ML-HSE06 gives Br2Cl2F2TiTl2 (space group #2) an ε∞ of 4.0.
ML-HSE06, on the structure from r2SCAN gives Hg2Se3TeZn2 (space group #5) an electronic contribution to the relative permittivity at the HSE06 level of 8.
ML-HSE06 predicts that Sr2V2O7 (space group Pmma) has an ε∞ of 3.3.
ML-HSE06, on the structure from r2SCAN+U predicts that Ga2Ni2O5 (space group #63) has an ε∞ of 4.1.
ML-HSE06 gives Ga6MoO12 (space group #148) an ε∞ of 4.7.
ML-r2SCAN gives Hf2O20Si5Th3 (space group #1) a high-frequency dielectric constant ε∞ (r2SCAN) of 3.5.
ML-PBEsol+U predicts that Cu9La6O20Pd2 (space group #2) has an ε∞ of 7.4.
ML-HSE06 predicts that Ca2NbMoO6 (space group C2/m) has an ε∞ of 5.4.